Estimates for ideal, clean interfaces

{"formula": "film of trigonal tantalum hemicarbide (01-11) on tetragonal magnesium fluoride (100)", "xc": "surrogate r²SCAN+rVV10", "remark": "this method failed a lab check: work of separation", "work of separation [J m⁻²]": 0.66}
{"formula": "film of hexagonal dysprosium (0001) on hexagonal LaZn5 (10-10)", "xc": "surrogate r²SCAN+rVV10", "work of separation [J m⁻²]": 2.57}
{"formula": "film of tetragonal titanium hydride (112) on scheelite-type CaZnF4 (001)", "xc": "surrogate r²SCAN+rVV10", "remark": "this method failed a lab check: work of separation", "work of separation [J m⁻²]": 1.06}
{"formula": "film of cubic gallium antimonide (110) on rhombohedral indium fluoride (10-14)", "xc": "surrogate r²SCAN+rVV10", "work of separation [J m⁻²]": 0.96}
{"formula": "film of antifluorite potassium telluride (111) on tetragonal strontium hydride chloride (001)", "xc": "surrogate r²SCAN+rVV10", "work of separation [J m⁻²]": 0.15}
{"formula": "beryllium (0001)/silicon carbide (11−20) (4H structure)", "xc": "surrogate r²SCAN+rVV10", "remark": "this method failed its lab check", "work of separation [J m⁻²]": 2.45}
{"formula": "film of orthorhombic AgCu2PS4 (010) on rhombohedral cesium dichloroiodide (01-12)", "xc": "surrogate r²SCAN+rVV10", "work of separation [J m⁻²]": 0.29}
{"formula": "film of NaCl-type potassium iodide (110) on monoclinic tantalum oxynitride (100)", "xc": "surrogate r²SCAN+rVV10", "work of separation [J m⁻²]": 0.43}
{"formula": "film of bct indium (110) on orthorhombic silver metagermanate (010)", "xc": "surrogate r²SCAN+rVV10", "remark": "this method failed a lab check: work of separation", "work of separation [J m⁻²]": 1.77}
{"formula": "Cmcm CaTi2O4(021) on Immm Nb3B4(001)", "xc": "surrogate r²SCAN+rVV10", "work of separation [J m⁻²]": 3.18}
{"formula": "P6/mmm AlB2(10-12) on Pm-3m NdZn(110)", "xc": "surrogate r²SCAN+rVV10", "work of separation [J m⁻²]": 2.67}
{"formula": "C2/m AlNbO4(20-1) on R-3m KPrO2(10-14)", "xc": "surrogate r²SCAN+rVV10", "work of separation [J m⁻²]": 0.79}
{"formula": "film of trigonal germanium dioxide (10-10) on tetragonal KAgO (101)", "xc": "surrogate r²SCAN+rVV10", "work of separation [J m⁻²]": 1.03}
{"formula": "film of delafossite PtCoO2 (11-20) on β-BeO2H2 (001)", "xc": "surrogate r²SCAN+rVV10", "remark": "this method failed a lab check: work of separation", "work of separation [J m⁻²]": 0.74}
{"formula": "rhodium (111)/Ca-terminated calcium titanate (010) (orthorhombic perovskite structure)", "xc": "surrogate r²SCAN+rVV10", "remark": "this method failed a lab check: a work of adhesion's change between two substrates", "work of separation [J m⁻²]": 1.22}
{"formula": "P4/mmm MnGa(001) on Fm-3m TiN(100)", "xc": "surrogate r²SCAN+rVV10", "work of separation [J m⁻²]": 2.32}
{"formula": "P-31m CdAs2O6(10-10) on Fd-3m C(100)", "xc": "surrogate r²SCAN+rVV10", "work of separation [J m⁻²]": 2.95}
{"formula": "film of tetragonal TaRu (101) on CsCl-type TiRe (100)", "xc": "surrogate r²SCAN+rVV10", "work of separation [J m⁻²]": 5.9}
{"formula": "film of cubic YIr2 (100) on hexagonal Nb4AlC3 (0001)", "xc": "surrogate r²SCAN+rVV10", "work of separation [J m⁻²]": 4.52}
{"formula": "film of monoclinic HZO (10-2) [ferroelectric hafnia (210)] on trigonal gallium phosphate (10-10)", "xc": "surrogate r²SCAN+rVV10", "work of separation [J m⁻²]": 1.44}
{"formula": "film of body-centered cubic vanadium (110) on hexagonal InGaO3 (0001)", "xc": "surrogate r²SCAN+rVV10", "remark": "this method failed a lab check: work of separation", "work of separation [J m⁻²]": 3.9}
{"formula": "film of tetragonal titanium hydride (112) on tetragonal CoPt (100)", "xc": "surrogate r²SCAN+rVV10", "work of separation [J m⁻²]": 3.69}
{"formula": "film of tetragonal molybdenum monoboride (001) on tetragonal trinickel phosphide (100)", "xc": "surrogate r²SCAN+rVV10", "work of separation [J m⁻²]": 3.73}
{"formula": "film of cubic SrPd2 (111) on hexagonal molybdenum ditelluride (0001)", "xc": "surrogate r²SCAN+rVV10", "remark": "this method failed a lab check: work of separation", "work of separation [J m⁻²]": 1.12}